Surrogate-model predictions

Compound  Functional  Remark  Result
C2/m NbSb2(20-1) on P63/mmc Ti(0001)  ML-predicted r2SCAN+rVV10  -  work per unit area to separate the interface into two free surfaces 3.03 J m-2
TaO<sub>2</sub>(100) with a CoAl(110) overlayer  ML-predicted r2SCAN+rVV10  -  work per unit area to separate the interface into two free surfaces 1.71 J m-2
SrNbO<sub>3</sub>(100) with a HoRh(110) overlayer  ML-predicted r2SCAN+rVV10  -  work per unit area to separate the interface into two free surfaces 2.46 J m-2
Pd<sub>2</sub>B(101) with an Al(111) overlayer  ML-predicted r2SCAN+rVV10  -  work per unit area to separate the interface into two free surfaces 2.76 J m-2
Fd-3m LaNi2(100) on P3121 GeO2(01-11)  ML-predicted r2SCAN+rVV10  this method failed a lab check: work of separation  work per unit area to separate the interface into two free surfaces 3.56 J m-2
monoclinic HfZrO<sub>4</sub>(001) [ferroelectric hafnia (100)] with a LaZn(110) overlayer  ML-predicted r2SCAN+rVV10  this method failed a lab check: work of separation  work per unit area to separate the interface into two free surfaces 1.68 J m-2
Gd<sub>2</sub>BiO<sub>2</sub>(001) with a PdCoO<sub>2</sub>(0001) overlayer  ML-predicted r2SCAN+rVV10  -  work per unit area to separate the interface into two free surfaces 5.4 J m-2
HfPdSn(100) with a Nb<sub>5</sub>N<sub>6</sub>(0001) overlayer  ML-predicted r2SCAN+rVV10  this method failed a lab check: work of separation  work per unit area to separate the interface into two free surfaces 2.2 J m-2
NiSb<sub>2</sub>(010) with a NbGa<sub>3</sub>(112) overlayer  ML-predicted r2SCAN+rVV10  -  work per unit area to separate the interface into two free surfaces 1.59 J m-2
PbTe(100) with a CaGa<sub>4</sub>O<sub>7</sub>(100) overlayer  ML-predicted r2SCAN+rVV10  -  work per unit area to separate the interface into two free surfaces 1.01 J m-2
YGa<sub>2</sub>(11-20) with an YAg(110) overlayer  ML-predicted r2SCAN+rVV10  -  work per unit area to separate the interface into two free surfaces 2.31 J m-2
Pd(111)–WSi<sub>2</sub>(001) (molybdenum disilicide type) interface  ML-predicted r2SCAN+rVV10  this method has passed no lab check, and failed one on pairs that react  reversible work per unit area to separate the interface into two free surfaces 4.82 J m-2
ZrOS(110) with a CsS(101) overlayer  ML-predicted r2SCAN+rVV10  -  work per unit area to separate the interface into two free surfaces 0.4 J m-2
Au(001)–TaSi<sub>2</sub>(10−11) (C40 type) interface  ML-predicted r2SCAN+rVV10  this method has passed no lab check, and failed one on pairs that react  reversible work per unit area to separate the interface into two free surfaces 2.86 J m-2
TiO<sub>2</sub>(110) (P4<sub>2</sub>/mnm) with a B<sub>6</sub>P(10-11) overlayer  ML-predicted r2SCAN+rVV10  -  work per unit area to separate the interface into two free surfaces 2.13 J m-2
Bi<sub>2</sub>Te<sub>3</sub>(0001) with a PtTe(0001) overlayer  ML-predicted r2SCAN+rVV10  this method failed a lab check: work of separation  work per unit area to separate the interface into two free surfaces 0.33 J m-2
FeCo(110) with a Fe<sub>3</sub>C(010) overlayer  ML-predicted r2SCAN+rVV10  -  work per unit area to separate the interface into two free surfaces 4.73 J m-2
ThRh<sub>3</sub>(100) with a Ta(111) overlayer  ML-predicted r2SCAN+rVV10  -  work per unit area to separate the interface into two free surfaces 5.98 J m-2
Na<sub>2</sub>O(111) with a Ge(111) overlayer  ML-predicted r2SCAN+rVV10  -  work per unit area to separate the interface into two free surfaces 0.57 J m-2
WB(001) with a NdCd(110) overlayer  ML-predicted r2SCAN+rVV10  -  work per unit area to separate the interface into two free surfaces 2.9 J m-2
CuInSe<sub>2</sub>(101) with a LuIr<sub>2</sub>(110) overlayer  ML-predicted r2SCAN+rVV10  this method failed a lab check: work of separation  work per unit area to separate the interface into two free surfaces 2.12 J m-2
δ-NbN(100) with a MgPd(111) overlayer  ML-predicted r2SCAN+rVV10  -  work per unit area to separate the interface into two free surfaces 1.9 J m-2
Mo<sub>3</sub>B<sub>2</sub>(100) with a Zr<sub>3</sub>O(11-23) overlayer  ML-predicted r2SCAN+rVV10  -  work per unit area to separate the interface into two free surfaces 4.6 J m-2
Fdd2 Y3Ge5(001) on Fm-3m RbF(100)  ML-predicted r2SCAN+rVV10  this method failed a lab check: work of separation  work per unit area to separate the interface into two free surfaces 0.29 J m-2